Learned estimates of DFT results for known or invented materials (not calculations)

We ran ML-DFT-r2SCAN on the (001) surface of Ni5Pt2Cu [I4/mmm] and found that its work function is 4.8 eV.
When K2Pd2Ge (105) [No. 139] is calculated with ML-r2SCAN+rVV10, the work function is 2.3 eV.